Properties predicted by machine learning for real and hypothetical materials (not simulated directly)

## In0.5625Al0.4375As/Hg0.0625Cd0.9375S on GaSb(001)
ML-HSE06 + spin-orbit coupling results
remark: this method failed a lab check
hole barrier from the first layer into the second layer: 1.0 eV

## AlAs/InAs0.125P0.875 on InP(001)
ML-HSE06 + spin-orbit coupling results
remark: this method failed a lab check
hole barrier from the first layer into the second layer: 0.0 eV

## interface of Hg₀.₁₂₅Zn₀.₈₇₅Se₀.₉₃₇₅Te₀.₀₆₂₅ with Hg₀.₃₁₂₅Zn₀.₆₈₇₅S₀.₆₈₇₅Se₀.₃₁₂₅ grown on Hg₀.₃₁₂₅Zn₀.₆₈₇₅S₀.₉₃₇₅Se₀.₀₆₂₅(110)
ML-HSE06 + spin-orbit coupling results
remark: this method failed a lab check
hole barrier from the first layer into the second layer: 0.5 eV

## interface of Ge with Al₀.₈₁₂₅Ga₀.₁₈₇₅As₀.₅₆₂₅P₀.₄₃₇₅ grown on GaAs(001)
ML-HSE06 + spin-orbit coupling results
remark: this method failed a lab check
hole barrier from the first layer into the second layer: 1.3 eV

## Si/Si0.40625Ge0.59375 on Ge(110)
ML-HSE06 + spin-orbit coupling results
remark: this method failed a lab check
hole barrier from the first layer into the second layer: -0.3 eV

## interface of InAlAs (In fraction 0.6875) with InAsP (P fraction 0.5) grown on InP(001)
ML-HSE06 + spin-orbit coupling results
remark: this method failed a lab check
hole barrier from the first layer into the second layer: 0.0 eV

## interface of InAsP (P fraction 0.9375) with InGaAs (In fraction 0.1875) grown on InP(001)
ML-HSE06 + spin-orbit coupling results
remark: this method failed a lab check
hole barrier from the first layer into the second layer: -0.5 eV

## interface of InGaAs (In fraction 0.875) with AlGaSb (Al fraction 0.5625) grown on In₀.₃₅Ga₀.₆₅As(001)
ML-HSE06 + spin-orbit coupling results
remark: this method failed a lab check
hole barrier from the first layer into the second layer: -0.6 eV

## Hg0.0625Zn0.9375Te/In0.75Al0.25As0.625P0.375 on GaAs(001)
ML-HSE06 + spin-orbit coupling results
remark: this method failed a lab check
hole barrier from the first layer into the second layer: 0.5 eV

## interface of In₀.₁₂₅Al₀.₃₁₂₅Ga₀.₅₆₂₅N with CdZnO (Cd fraction 0.1875) grown on Mg₀.₁₈₇₅Zn₀.₈₁₂₅O(0001)
ML-HSE06 + spin-orbit coupling results
remark: this method failed a lab check
hole barrier from the first layer into the second layer: -0.2 eV

## interface of CdS with GaP grown on InP(001)
ML-HSE06 + spin-orbit coupling results
remark: this method failed a lab check
hole barrier from the first layer into the second layer: -1.2 eV

## interface of InGaP (In fraction 0.6875) with InAlAs (In fraction 0.25) grown on In₀.₀₆₂₅Ga₀.₉₃₇₅As(001)
ML-HSE06 + spin-orbit coupling results
remark: this method failed a lab check
hole barrier from the first layer into the second layer: -0.1 eV